| crystal | theory | remark | electron barrier from the first layer into the second [eV] |
|---|---|---|---|
| GaAs0.625P0.375/Al0.5Ga0.5P on InP(110) | ML-HSE06 + spin-orbit coupling | this method failed a lab check | 0.22 |
| AlP–GaAs0.875P0.125 heterointerface, pseudomorphic on GaAs(001) | ML-HSE06 + spin-orbit coupling | this method failed a lab check | 0.41 |
| ZnO–In0.0625Al0.9375N heterointerface, pseudomorphic on ZnO(10−10) | ML-HSE06 + spin-orbit coupling | this method failed a lab check | 1.18 |
| In0.9375Ga0.0625As–InP heterointerface, pseudomorphic on GaSb(001) | ML-HSE06 + spin-orbit coupling | this method failed a lab check | 0.48 |
| In0.625Al0.375As0.75P0.25/In0.75Al0.25As on GaP0.25Sb0.75(110) | ML-HSE06 + spin-orbit coupling | this method failed a lab check | -0.17 |
| InAs0.4375P0.5625/Al0.75Ga0.25As on In0.625Al0.375As(001) | ML-HSE06 + spin-orbit coupling | this method failed a lab check | 0.60 |
| Zn0.375Cd0.625Se–In0.625Al0.375P heterointerface, pseudomorphic on In0.25Ga0.75As(001) | ML-HSE06 + spin-orbit coupling | this method failed a lab check | 0.77 |
| In0.1875Al0.8125As–In0.5625Al0.4375P heterointerface, pseudomorphic on GaAs(001) | ML-HSE06 + spin-orbit coupling | this method failed a lab check | 0.01 |
| GaAs0.375Sb0.625/AlAs0.3125P0.1875Sb0.5 on In0.625Al0.375As(001) | ML-HSE06 + spin-orbit coupling | this method failed a lab check | 0.22 |
| Mg0.1875Zn0.8125O/In0.125Al0.625Ga0.25N on Mg0.0625Zn0.9375O(0001) | ML-HSE06 + spin-orbit coupling | this method failed a lab check | 0.42 |
| Ge–Hg0.4375Zn0.4375Cd0.125S heterointerface, pseudomorphic on Si(001) | ML-HSE06 + spin-orbit coupling | this method failed a lab check | -0.68 |
| InP–ZnS0.3125Te0.6875 heterointerface, pseudomorphic on ZnS0.25Te0.75(001) | ML-HSE06 + spin-orbit coupling | this method failed a lab check | 0.65 |
| In0.3125Ga0.6875As0.25Sb0.75–In0.1875Ga0.8125Sb heterointerface, pseudomorphic on GaSb(001) | ML-HSE06 + spin-orbit coupling | this method failed a lab check | 0.26 |
| Hg0.375Cd0.625Se0.75Te0.25–In0.625Al0.1875Ga0.1875As0.875Sb0.125 heterointerface, pseudomorphic on CdSe(001) | ML-HSE06 + spin-orbit coupling | this method failed a lab check | 0.27 |
| In0.4375Al0.1875Ga0.375P–In0.0625Ga0.9375As heterointerface, pseudomorphic on In0.375Ga0.625P(001) | ML-HSE06 + spin-orbit coupling | this method failed a lab check | -0.36 |
| In0.8125Ga0.1875P–In0.4375Al0.5625As0.1875P0.8125 heterointerface, pseudomorphic on In0.8125Ga0.1875As(001) | ML-HSE06 + spin-orbit coupling | this method failed a lab check | 0.33 |